Surrogate-model predictions

{"compound": "hexagonal GaN", "system": "Si substituting for N paired with the As-on-Ga substitution at nearest-neighbour distance", "method": "ML-predicted HSE06", "remark": "shallow levels aren't counted", "+1/-1 level, VBM-referenced [eV]": 2.96}
{"compound": "Si2N2O", "space_group": "Cmc21", "system": "nearest-neighbor pair of titanium at a silicon site and lutetium on the silicon site", "method": "estimated HSE06", "remark": "shallow levels aren't counted", "transition level above valence band (-1/-2) [eV]": 5.15}
{"compound": "monoclinic Ga2O3", "system": "complex of B in place of one Ga atom and a N atom at an interstitial site", "method": "estimated HSE06", "remark": "shallow levels aren't counted", "energy of the +3/+2 transition above the valence band top [eV]": 0.61}
{"compound": "monoclinic ZrO2", "system": "Sr atom occupying a Zr site paired with a Cl_i interstitial", "method": "surrogate HSE06", "remark": "shallow levels aren't counted", "transition level above valence band (-2/-3) [eV]": 3.95}
{"compound": "zinc-blende InP", "space_group": "F-43m", "system": "As on In's site next to Sn on In's site", "method": "ML-predicted HSE06", "remark": "shallow levels aren't counted", "transition level above valence band (+3/+2) [eV]": 0.31}
{"compound": "bixbyite In2O3", "system": "Li on In's site next to a vacancy of In", "method": "estimated HSE06", "remark": "shallow levels aren't counted", "+1/0 level relative to the VBM [eV]": 0.87}
{"compound": "4H-SiC", "system": "O replacing a Si atom beside Ga at a Si site", "method": "ML-HSE06", "remark": "shallow levels aren't counted", "position of the +1/0 level above the VBM [eV]": 1.14}
{"compound": "theta-Al2O3", "system": "C at a site normally held by O in the first coordination shell of a vacant Al site", "method": "surrogate HSE06", "remark": "shallow levels aren't counted", "transition level above valence band (+5/+4) [eV]": 0.51}
{"compound": "cubic BN", "system": "strontium atom occupying a boron site next to zinc at a boron site", "method": "surrogate HSE06", "remark": "shallow levels aren't counted", "-1/-2 charge-state transition energy above the VBM [eV]": 2.85}
{"compound": "quartz-type GeO2", "system": "S occupying one O site and S substituting for O on neighbouring sites", "method": "ML-predicted HSE06", "remark": "shallow levels aren't counted", "thermodynamic charge transition level (+1/0) from the valence band [eV]": 2.26}
{"compound": "beta-Si3N4", "system": "nearest-neighbor pair of K replacing a Si atom and a Ge_Si substitution", "method": "ML-estimated HSE06", "remark": "shallow levels aren't counted", "ε(0/-1) above the valence band maximum [eV]": 1.25}
{"compound": "B1 MgO", "system": "Hf_Mg-V_Mg pair", "method": "surrogate HSE06", "remark": "shallow levels aren't counted", "ε(-1/-2) above the valence band maximum [eV]": 6.52}
{"compound": "fluorite CaF2", "system": "complex of a single Si atom replacing F and Ag substituting for Ca at nearest-neighbour separation", "method": "estimated HSE06", "remark": "shallow levels aren't counted", "thermodynamic charge transition level (+2/0) from the valence band [eV]": 4.71}
{"compound": "monoclinic HfO2", "space_group": "P21/c", "system": "complex of Mo on the Hf site and Re in place of one Hf atom", "method": "estimated HSE06", "remark": "shallow levels aren't counted", "transition level above valence band (+5/+4) [eV]": 1.43}
{"compound": "cubic ZnSe", "system": "S on Se's site next to interstitial H", "method": "ML-HSE06", "remark": "shallow levels aren't counted", "thermodynamic +1/-1 level above the valence band [eV]": 1.78}
{"compound": "rutile TiO2", "system": "W on the Ti site paired with a Na_i interstitial", "method": "surrogate HSE06", "remark": "shallow levels aren't counted", "transition level above valence band (+3/+2) [eV]": 2.68}
{"compound": "wurtzite BeO", "space_group": "P63mc", "system": "C occupying one O site adjacent to C occupying one Be site", "method": "ML-predicted HSE06", "remark": "shallow levels aren't counted", "transition level for +2/+1 relative to the VBM [eV]": 2.25}
{"compound": "wurtzite ZnO", "space_group": "P63mc", "system": "complex of N in place of one O atom and a F atom at an interstitial site", "method": "ML-estimated HSE06", "remark": "shallow levels aren't counted", "transition level above valence band (+2/+1) [eV]": 0.79}
{"compound": "Hf0.5Zr0.5O2 in hafnia's polar orthorhombic form, with Hf and Zr in alternate (001) planes", "system": "F on O's site next to P on Zr's site", "method": "ML-estimated HSE06", "remark": "shallow levels aren't counted", "ε(+2/0) − E_V [eV]": 4.19}
{"compound": "diamond cubic Si", "system": "interstitial N next to interstitial Mn", "method": "estimated HSE06", "remark": "shallow levels aren't counted", "energy of the +1/0 transition above the valence band top [eV]": 0.6}
{"compound": "bixbyite Y2O3", "system": "1NN complex of a single O interstitial with Zn occupying one Y site", "method": "surrogate HSE06", "remark": "shallow levels aren't counted", "+1/0 thermodynamic level (from VBM) [eV]": 1.18}
{"compound": "A-La2O3", "system": "complex of magnesium substituting for lanthanum and strontium substituting for lanthanum", "method": "estimated HSE06", "remark": "shallow levels aren't counted", "ε(0/-2) referenced to the valence band edge [eV]": 1.01}
{"compound": "rhombohedral LaAlO3", "system": "complex of one Si atom in place of a host Al atom and substitutional Re on the Al site at nearest-neighbour separation", "method": "ML-predicted HSE06", "remark": "shallow levels aren't counted", "(+2/+1) level measured from the valence band maximum [eV]": 3.99}
{"compound": "HfSiO4", "space_group": "I41/amd", "system": "Ga_Si-C_i complex", "method": "ML-HSE06", "remark": "shallow levels aren't counted", "ε(+1/0) referenced to the valence band edge [eV]": 3.49}
{"compound": "SiGe, ordered as zinc blende (the real alloy is random)", "system": "Sb atom occupying a Si site next to a H interstitial", "method": "ML-estimated HSE06", "remark": "shallow levels aren't counted", "energy of the +2/0 transition above the valence band top [eV]": 0.06}
{"compound": "diamond-cubic Ge", "space_group": "Fd-3m", "system": "Ni_i interstitial beside an extra, interstitial hydrogen atom", "method": "surrogate HSE06", "remark": "shallow levels aren't counted", "transition level above valence band (+1/-1) [eV]": 0.32}
{"compound": "tetragonal SrTiO3", "system": "1NN complex of the Mn_Ti substitutional defect with the Sn-on-Sr substitution", "method": "ML-HSE06", "remark": "shallow levels aren't counted", "+3/+2 level relative to the VBM [eV]": 0.8}
{"compound": "zinc-blende BAs", "system": "Be atom at an interstitial site beside W at a B site", "method": "ML-predicted HSE06", "remark": "shallow levels aren't counted", "transition level above valence band (+2/+1) [eV]": 0.63}
{"compound": "crystalline InGaZnO4, with Ga and Zn ordered in rows", "system": "one Nb atom in place of a host In atom paired with substitutional Zn on the Ga site at nearest-neighbour distance", "method": "estimated HSE06", "remark": "shallow levels aren't counted", "ε(+2/+1) − E_V [eV]": 0.06}
{"compound": "zinc-blende CdTe", "system": "Ag in place of one Cd atom paired with a Cd vacancy", "method": "ML-predicted HSE06", "remark": "shallow levels aren't counted", "thermodynamic charge transition level (0/-1) from the valence band [eV]": 0.31}
{"compound": "wurtzite AlN", "system": "Ti_Al substitutional defect immediately neighbouring the Br-on-N substitution", "method": "ML-estimated HSE06", "remark": "shallow levels aren't counted", "position of the 0/-1 level above the VBM [eV]": 5.01}
{"compound": "α-quartz SiO2", "system": "As replacing a Si atom next to substitutional B on the Si sublattice", "method": "surrogate HSE06", "remark": "shallow levels aren't counted", "+1/0 level relative to the VBM [eV]": 0.73}